Provenance: each value below was estimated by a machine-learned model emulating the named method, and none was calculated or measured. Some random noise has been added.

For the Sc_i defect at the interface of SiGe(001) with an overlayer of amorphous Ti0.8Si0.2O2 (remark: an idealized interface; a learned potential made the glass), the dopant segregation energy (best interface site relative to the semiconductor interior, negative if the interface is preferred) at the ML-predicted r2SCAN level of theory is about -4.7 eV.
The predicted complex binding energy (sum of the two neutral formation energies minus that of the neutral pair) for the nearest-neighbour configuration of a single Ru interstitial and interstitial Li in Ge, using ML-predicted HSE06, is 1.3 eV.
As for Y at a site normally held by Ga directly beside In at a site normally held by Ga in GaN, the pair binding energy (neutral charge states, negative if unbound) with ML-predicted HSE06 comes out at 0.6 eV.
In the case of silicon with one Sr atom in place of a host Si atom sitting right next to the Au_Si substitutional defect, the association energy (energy released on pairing, with all species neutral) from ML-predicted HSE06 is 1.4 eV.
The entry for a single N atom replacing Ge at the interface of Ti (hcp) on Ge(110) (remark: an idealized interface) records the ML-predicted r2SCAN dopant segregation energy (positive if the dopant prefers the semiconductor interior to every interface site) as about -3.98 eV.
If ML-predicted r2SCAN is used for Be on a host lattice site at the junction of amorphous Sc0.9Si0.1O1.55 and Ge(001) (remark: an idealized interface; a learned potential made the glass), the resulting interfacial dopant segregation energy is about -2.4 eV.
We consider an interface between Zr5Si3 and Si(111) containing interstitial Ru (remark: an idealized interface), for which the ML-predicted r2SCAN interface segregation energy is -2.9 eV.
Density functional theory with ML-predicted HSE06 puts the pair stabilization energy (energy saved by combining two neutral defects into a neutral complex) for a complex of the As_Mg substitutional defect and a single Mn interstitial at nearest-neighbour separation in MgO at 4.2 eV.
Going by ML-predicted r2SCAN, the interface segregation energy (referenced to the dopant inside the semiconductor, negative if the best interface site attracts it) for one Sc atom in an interstitial position at the interface of Ge(110) with an overlayer of ZrZn (relaxed from COD 1540230) (remark: an idealized interface) should be -1.81 eV.
System: the Co interstitial at the interface of amorphous Hf0.5Zr0.5O1.45N0.36 on Si(001) (remark: an idealized interface; a learned potential made the glass); functional: ML-predicted r2SCAN; segregation energy per dopant atom: -0.6 eV.
For an interface holding O at a dose of 8.6e14 cm^-2 between Sn(100) and B-ended aluminium diboride-type ScB2(11-21) (remark: not checked against measurements), ML-predicted r2SCAN gives the relaxed interfacial work of separation as about 0.5 J/m².
